ML estimates for known or invented materials (not first-principles results)

Sr4Zr3TiO12 (P-1) by ML-r²SCAN (remark: without LO-TO splitting) => highest phonon wavenumber at q = 0 (without LO–TO splitting) 817 cm^-1
Li8Si3GeIr4O24 (P-1) by ML-r²SCAN => hole eff. mass 4.4 m₀
BiMnVTe5 (P-1), Bi_Mn + Mn_Bi antisite pair, charge: 0 by ML-r2SCAN+U => formation energy of a close antisite pair 0.55 eV
R-3m Ba2PCl(0001) on I-42d AgGaTe2(103) by ML-r2SCAN+rVV10 with HSE06 band edges => barrier height for holes going from the film to the substrate 0.30 eV
BeGeAs2(110) surface (Pna21) by ML-r²SCAN => ionization potential 5.15 eV
Ga3S2Se(001) surface (Cmcm) by ML-r2SCAN+rVV10 => ionization potential 5.96 eV
RbKMnS3(01-1) surface (P-1) by ML-r2SCAN+rVV10 => ionization potential 4.02 eV
Co2PtSr (P4/mmm) by ML-r²SCAN => plasma frequency 4.08 eV
Ra4Sn3O10(100) surface (Cmce), from the bulk band edges by ML-r²SCAN => ionization potential 5.45 eV
Bi2Se3(0001) (R-3m) grown on ThOS(001) (P4/nmm) by ML-r2SCAN+rVV10 with HSE06 band edges => barrier height for holes going from the film to the substrate 0.72 eV
Sc5Pt2Sb (I4/mcm), (100) surface by ML-r²SCAN => WF 3.35 eV
amorphous Mo45Ni30Hf25 by ML-r²SCAN (remark: a learned potential made the glass; the modulus is about 15% above a fully relaxed glass's) => E 130 GPa